Crystal & Symmetry & Case & Theory & E_surf [J m-2] \\
\hline
zirconium phosphide (Zr5P4) & P6_3/mcm & (0001) surface plane & ML-DFT (r2SCAN) & 1.53 \\